Estimated by a model fitted to DFT

## polar orthorhombic HfO2, single H interstitial in the first coordination shell of Li at an interstitial site
ML-HSE06 results
remark: shallow levels aren't counted
transition level above valence band (0/-2): 5.56 eV